These calculated values have been blurred a little, so none is exact.

The entry for Mg migration by the interstitial mechanism in TiO2 (I41/amd, anatase, charge +2) records the approximate hybrid DFT (HSE06) E_mig for 3D diffusion as 0.51 eV.
Approximate DFT (r2SCAN) E_mig for 3D diffusion for diffusion of the C_O-Vac_O complex in MgO (charge state -2): about 4.51 eV.
For Hf hopping between interstitial positions in 4H-SiC (P6₃mc, charge state 0) (remark: The lowest form's or the saddle's largest moves, in the smaller cell and then in HSE06, add up to over 0.8 Å, so HSE06's value is less sure), the approximate hybrid DFT (HSE06) barrier to migration along the (0 0 1) plane is about 2.1 eV.
Q: What is the approximate DFT (r2SCAN) migration barrier along [0 0 1] for Li migration by the interstitial mechanism in ZrSiO4 (I41/amd, zircon-type, charge +1)? A: about 0.3 eV.
For Na hopping between interstitial positions in zincblende BAs (F4̄3m, charge state +1), the E_mig for 3D diffusion at the approximate DFT (r2SCAN) level of theory is about 2.2 eV.
Going by approximate DFT (r2SCAN), the E_mig for 3D diffusion for diffusion of the Ge_Mo-Vac_Mo complex in Mo should be about 1.28 eV.
The approximate hybrid DFT (HSE06) prediction for the E_mig for 3D diffusion of Ga migration by the vacancy mechanism in ZnS (F-43m, zinc-blende, on Zn's site, paired with a vacancy of Zn, charge -1) is about 1.70 eV.
Property: migration barrier along [0 0 1]; system: C migration by the interstitial mechanism in Si2N2O (Cmc21, orthorhombic, charge -2); approximate DFT (r2SCAN) value: about 2.0 eV.
For reference, the approximate DFT (r2SCAN) migration barrier along [0 1 0] for H hopping between interstitial positions in orthorhombic NiSi (Pnma) is 0.43 eV.
For diffusion of the Ca_Zn-Vac_Zn complex in ZnO (charge state -2), the barrier to migration along the (0 0 1) plane expected from approximate hybrid DFT (HSE06) is about 1.2 eV.
In the approximate DFT (r2SCAN) description of vacancy-mediated vanadium diffusion on the Co sublattice in hcp Co (P6₃/mmc), the E_mig for 3D diffusion is 1.1 eV.
